Rough figures, taken from calculations and perturbed at random.

Evaluating the hole Schottky barrier for crystalline IrW on amorphous HfSiO4 (remark: a learned potential made the glass; doubtful) with approximate r²SCAN with HSE06 band edges gives about 4.10 eV.
Method: approximate DFT-r2SCAN; property: ΔE_seg (deepest site); structure: oxygen in cobalt at 750 K; value: -1.31 eV.
The E_v(MoTeSe) - E_v(WTeSe) obtained with approximate r²SCAN+rVV10 with HSE06 band edges for a bilayer with WTeSe on top of MoTeSe (remark: this method failed a lab check: barrier for holes) is -0.3 eV.
Entry for HfTi/a-HfO₂ (remark: a learned potential made the glass; doubtful): approximate r²SCAN with HSE06 band edges hole Schottky barrier = 4.39 eV.
The approximate DFT-r2SCAN result for the E_seg (relative to bulk GaAs) of In substituting for Al or Ga at the Al₀.₂₅Ga₀.₇₅As/GaAs(001) interface (1.56×10¹⁴ cm⁻²) is about -0.01 eV.
According to approximate DFT-HSE06, the binding energy E_b (E_F at midgap, positive means attraction) for Be on Ga's site next to S on N's site in wurtzite GaN (P63mc) equals 1.34 eV.
The approximate DFT-r2SCAN data give the binding energy E_b (Al_Si′ + Hᵢ• ⇌ (Al_Si–Hᵢ)×, positive means attraction) for a complex of substitutional Al and interstitial H in diamond cubic Si as about 1.0 eV.
Density functional theory with approximate DFT-r2SCAN puts the E(dopant in Al₀.₅Ga₀.₅As) − E(dopant in GaAs) for Cd substituting for Al or Ga at the Al₀.₅Ga₀.₅As/GaAs(001) interface (1.56×10¹⁴ cm⁻²) at 0.1 eV.
Turning to a molybdenum divacancy in molybdenite (MoS₂) (#194) (remark: v_Mo–v_Mo can rearrange into a lower defect), the approximate DFT-HSE06 binding energy E_b (neutral pair from neutral constituents, positive means attraction) amounts to about 2.6 eV.
For In incorporated on Ge or Si sites at the boundary between the Si₀.₇₅Ge₀.₂₅ layer and the underlying Si(110) (1.19×10¹⁴ cm⁻²) (remark: the alloy is an ordered stand-in), approximate DFT-HSE06 gives the impurity energy in bulk Si₀.₇₅Ge₀.₂₅ relative to bulk silicon as -0.2 eV.
System: a complex of F replacing O and La replacing Hf in hafnon (HfSiO₄); functional: approximate DFT-r2SCAN; lowest energy found at a separation of 4.53 Å relative to the nearest-neighbor pair (charge state 0): about -0.1 eV.
The value we adopt for the approximate DFT-HSE06 transition level ε(+6/+2) measured from the VBM of a complex of N replacing O and interstitial H in hafnon (HfSiO₄) (remark: N_O–H_i(+6) may not be converged; the host may rearrange around N_O–H_i(+6)) is 0.81 eV.
When sodium in ruthenium at 800 K is treated with approximate DFT-r2SCAN, the ΔE_seg (deepest site) is about -1.32 eV.
For a complex of La replacing Hf and an O-site vacancy in HfO₂ (#29), approximate DFT-HSE06 gives the transition level ε(+2/+1) measured down from the CBM as 5.74 eV.
For reference, the approximate r²SCAN+rVV10 work of separation (WoS) for Imma Zn2SnO4(101) [spinel (111)] on I41/amd YVO4(110) is 0.44 J m⁻².
The value we adopt for the approximate HSE06 + spin-orbit coupling E_c(Al₀.₆₂₅Ga₀.₃₇₅Sb) - E_c(InAs) of the InAs/AlGaSb (Al fraction 0.625) interface, strained to InAs (110) is about 1.2 eV.
The entry for Be in place of Ge at the interface of GaAs on Ge(110) (1.46×10¹⁴ per cm²) records the approximate DFT-HSE06 dopant segregation energy (interface minus Ge bulk) as -0.2 eV.
